## monoclinic In5As3PS5 (P2_1/c, monoclinic), temperature: 300
ML-r2SCAN+rVV10 results
κ_L (avg., isotopically pure, 300 K, r2SCAN-BTE): 1.30 W/m·K

## rhombohedral CaHfV3Sn2O13 (R-3, rhombohedral), at 300 K
ML-r2SCAN+U results
κ_lat without phonon-isotope scattering: 2.65 W/m·K

## monoclinic FeB2Sb2S7 (P2_1/m, monoclinic), at 300 K
ML-r2SCAN+U results
κ_lat without phonon-isotope scattering: 2.09 W/m·K

## tetragonal ordered CdS0.5Se0.5 (P-4, tetragonal)
ML-r²SCAN results
κ_L (avg., isotopically pure, 300 K, r2SCAN-BTE): 6.8 W/m·K

## tetragonal GaCrSbO6 (P4_2nm, tetragonal), at 300 K
ML-r2SCAN+U results
κ_lat without phonon-isotope scattering: 15.1 W/m·K

## ScGaO3 (C2/c), at 300 K
ML-r²SCAN results
κ_lat without phonon-isotope scattering: 15.3 W/m·K

## monoclinic BiNiO(VO4) (Cm, monoclinic), at 300 K
ML-r2SCAN+U results
κ_lat without phonon-isotope scattering: 2.68 W/m·K

## Zn3GaN3 (P21/c), at 300 K
ML-r²SCAN results
κ_lat without phonon-isotope scattering: 2.99 W/m·K

## rhombohedral Ba3NiO4 (R-3c, rhombohedral), at 300 K
ML-r²SCAN results
κ_lat without phonon-isotope scattering: 2.21 W/m·K

## SnGeBi4O10 (Cc)
ML-r²SCAN results
κ_L (avg., isotopically pure, 300 K, r2SCAN-BTE): 1.09 W/m·K

## Sc4Ga3FeO12 (Cm), at 300 K
ML-r²SCAN results
κ_lat without phonon-isotope scattering: 11.5 W/m·K

## orthorhombic Cd2HgSe3 (Imm2, orthorhombic)
ML-r²SCAN results
κ_L (avg., isotopically pure, 300 K, r2SCAN-BTE): 1.18 W/m·K

## hexagonal Li4FeRh5O11 (P6_3/mmc, hexagonal), at 300 K
ML-r2SCAN+U results
κ_lat without phonon-isotope scattering: 10.9 W/m·K

## orthorhombic V4SiO6 (Pnma, orthorhombic), at 300 K
ML-r²SCAN results
κ_lat without phonon-isotope scattering: 16.9 W/m·K

## tetragonal K2SeBr6 (P4/mnc, tetragonal), at 300 K
ML-r2SCAN+rVV10 results
κ_lat without phonon-isotope scattering: 0.46 W/m·K

## YAl(BO3)2 (R-3)
ML-r²SCAN results
κ_L (avg., isotopically pure, 300 K, r2SCAN-BTE): 11.8 W/m·K

## monoclinic La2WO6 (P2/c, monoclinic), at 300 K
ML-r²SCAN results
κ_lat without phonon-isotope scattering: 2.69 W/m·K

## cubic Ba2RhNbO6 (Fm-3m, cubic), at 300 K
ML-r²SCAN results
κ_lat without phonon-isotope scattering: 9.9 W/m·K

## NaNdTe2 (R-3m), at 300 K
ML-r2SCAN+rVV10 results
κ_lat without phonon-isotope scattering: 2.37 W/m·K

## monoclinic NaCo2O4 (P2/m, monoclinic), at 300 K
ML-r2SCAN+U results
κ_lat without phonon-isotope scattering: 20.0 W/m·K

## orthorhombic LiTiCoSi (Pnma, orthorhombic), temperature: 300
ML-r²SCAN results
κ_L (avg., isotopically pure, 300 K, r2SCAN-BTE): 18.7 W/m·K

## orthorhombic RbLuCdO3 (Cmcm, orthorhombic)
ML-r2SCAN+rVV10 results
κ_L (avg., isotopically pure, 300 K, r2SCAN-BTE): 4.2 W/m·K

## monoclinic Sr2TiNi5Te3S8 (C2/m, monoclinic), at 300 K
ML-r²SCAN results
κ_lat without phonon-isotope scattering: 1.37 W/m·K

## triclinic CdZnNi(PO4)2 (P-1, triclinic), at 300 K
ML-r2SCAN+U results
κ_lat without phonon-isotope scattering: 2.66 W/m·K